Estimates, from a fitted model

Columns: ML-estimated energy gap [electron volts]; ML-estimated volume per atom [Å^3]
Ba3 Br1 Mo3 O8 = 0.96 15.6
Na2PdSe2 [Cmc21] = 1.30 22
In0.53Ga0.37Al0.1As0.98P0.02 = 0.97 25
Sr3.4Ca0.6AlTaO8 = 4.72 13.5
Br6 Pb1 Rb2 = 2.16 35
Ni0.92Zn0.08IrO4 = 0.46 10.4
Ta0.6Nb1.4S6Pd [C2/m] = 0.79 19.1
Li1 S4 Sn1 Y1 = 2.30 23
Cr1 Ho1 S3 [Pnma] = 1.14 18.3
Cs3 S9 W2 = 2.22 30
LaLuMoN4 = 1.81 15.1
Cs2SnBr3.81Cl2.19 = 3.46 34
Bi2 Mn1 O9 P2 = 3.05 13.3
CuAl0.52Ga0.48Te2 = 1.58 27
Al4Zn8Ga3Ag3O20 = 3.33 11.7
C1 I1 O1 P1 Pb1 = 2.46 25
Sn0.21Ge0.79Se = 1.00 24
Pr2GeTe3 = 0.68 30
Ga6 Te7 = 1.38 31
B5CuEuO9.85Te0.15 = 3.18 9.5
K3GaAs2 = 1.12 32
Co2.81Ni0.19O4 = 1.40 9.4
In4 Rb2 Se7 = 2.02 32
Sc0.98Ho0.02PdSb [F-43m] = 0.25 21
Rb2SbAgBr6 = 2.14 35
Cu0.5SnY0.175Tl1.575S4 = 1.25 25
CsGa0.92In0.08S3 = 2.85 29
Br1 Te1 = 1.40 33
Cs3Au1.25Sb0.75Br9 = 1.70 36
BaSe0.8S0.2 = 3.34 35
Ag6 Cd1 S2 Se3 Zn1 = 1.01 21
K3 La2 O12 Ta3 = 4.25 15.0